Surrogate-model predictions

ML-estimated HSE06 predicts that the Cl_O-Ge_Sn pair in rutile SnO2 has a binding energy when E_F lies at the valence band's top of 0.08 eV.

ML-HSE06 gives a nearest-neighbor pair of Zn replacing a Zr atom and a P atom occupying a Hf site in Hf0.5Zr0.5O2 in hafnia's polar orthorhombic form, with Hf and Zr in alternate (001) planes a stabilization energy of the pair in P_Hf(+1) + Zn_Zr(0) → P_Hf–Zn_Zr(+1) of 0.88 eV.

estimated HSE06 gives Ge on Zn's site next to interstitial K in B4 ZnO a complex binding energy for total charge +1 of 0.18 eV.

estimated HSE06 predicts that the nearest-neighbour pair of the Si_B substitutional defect and N at an interstitial site in c-BAs has a fixed-charge binding energy (q = 0) of 0.8 eV.

ML-predicted HSE06 gives substitutional titanium on the indium sublattice beside calcium at an indium site in cubic In2O3 a pair binding energy at total charge +2 of 0.08 eV.

ML-HSE06 predicts that Si substituting for As with Sr occupying one Ga site as its nearest neighbour in zinc-blende GaAs has a binding energy in the neutral charge state of 0.67 eV.

estimated HSE06 predicts that Ga occupying one Si site next to an empty O lattice site in Si2N2O in Cmc21 has a binding energy for E_F pinned at the valence band's top of 1.64 eV.

ML-HSE06 predicts that a complex of a Be atom occupying a Hf site and a Mn atom at an interstitial site in o-HfO2 in Pca21 has a binding energy when E_F lies at mid-gap of 2.23 eV.

ML-predicted HSE06 gives a complex of a single B atom replacing Ge and O substituting for Ge at nearest-neighbour separation in diamond-cubic Ge in Fd-3m a charge-neutral pair binding energy of 0.73 eV.

ML-estimated HSE06 predicts that a complex of the H-on-Ge substitution and Se on the Si sublattice at nearest-neighbour separation in SiGe, ordered as zinc blende (the real alloy is random) has a binding energy associated with H_Ge(-1) + Se_Si(+1) → H_Ge–Se_Si(0) of 1.23 eV.

estimated HSE06 predicts that scandium replacing a gallium atom paired with a K_i interstitial in β-Ga2O3 has a binding energy for all-neutral constituents of 0.12 eV.

ML-estimated HSE06 gives Si at a site normally held by N and Te substituting for N on neighbouring sites in wurtzite AlN a binding energy (positive if they attract) (Si_N(0) + Te_N(+1) → Si_N–Te_N(+1)) of 0.65 eV.